Estimates from a network trained on simulations for materials that may not exist (not first-principles results):

ML-HSE06 run on AlHg2CuTe4 in I-4, No. 82, antisite mercury on the copper sublattice (remark: further charges may be stable) finished: transition level above valence band (+1/0) = 1.0 eV
ML-DD-RSH-CAM run on SbO(AsO4) in P212121, Ni on As's site (remark: further charges may be stable) finished: transition level above valence band (+1/0) = 2.0 eV
ML-r2SCAN with HSE06 band edges run on NaBa2ReN4 in P21/m, Sn on Na's site (remark: further charges may be stable) finished: transition level above valence band (+1/0) = 2.6 eV
ML-r2SCAN with HSE06 band edges run on BiTeO4 in Cmcm, No. 63, fluorine incorporated on the oxygen sublattice (remark: further charges may be stable) finished: transition level above valence band (+1/0) = 2.0 eV
ML-PBE0 run on SnO2 in P42/mnm, No. 136, nickel incorporated on the tin sublattice (remark: further charges may be stable) finished: transition level above valence band (+1/0) = 0.5 eV
ML-HSE06 run on MgLi2GeTe4 in I-42m, No. 121, aluminum incorporated on the magnesium sublattice (remark: further charges may be stable) finished: transition level above valence band (+1/0) = 1.5 eV
ML-HSE06 run on BaSe in Fm-3m, No. 225, iodine incorporated on the selenium sublattice (remark: further charges may be stable) finished: transition level above valence band (+1/0) = 2.8 eV
ML-r2SCAN+rVV10 with HSE06 band edges run on Mn3Se2S in R-3m, interstitial Mn (remark: further charges may be stable) finished: transition level above valence band (+1/0) = 1.8 eV
ML-DD-RSH-CAM run on HgCd6Te7 in R3, interstitial Te (remark: further charges may be stable) finished: transition level above valence band (+1/0) = 0.5 eV
ML-HSE06 run on MgSe2O5 in Pbcn, No. 60, oxygen vacancy defect (remark: further charges may be stable) finished: transition level above valence band (+1/0) = 1.6 eV
ML-DD-RSH-CAM run on IrNa4SbO6 in C2, No. 5, oxygen vacancy defect (remark: further charges may be stable) finished: transition level above valence band (+1/0) = 1.7 eV
ML-HSE06 run on Nb2Ca4O9 in P21/c, No. 14, fluorine incorporated on the oxygen sublattice (remark: further charges may be stable) finished: transition level above valence band (+1/0) = 4.4 eV
ML-HSE06 run on ZnO2 in Pa-3, N on O's site (remark: further charges may be stable) finished: transition level above valence band (+1/0) = 0.6 eV
ML-HSE06 run on Mo3Al2S12 in Pbcn, No. 60, sulfur self-interstitial (remark: further charges may be stable) finished: transition level above valence band (+1/0) = 0.5 eV
ML-r2SCAN+rVV10 with HSE06 band edges run on Sn2Zn2As3P in C2, No. 5, iron incorporated on the tin sublattice (remark: further charges may be stable) finished: transition level above valence band (+1/0) = 0.0 eV
ML-HSE06 run on gallium albite (GaNaSi3O8), fluorine incorporated on the oxygen sublattice (remark: further charges may be stable) finished: transition level above valence band (+1/0) = 4.8 eV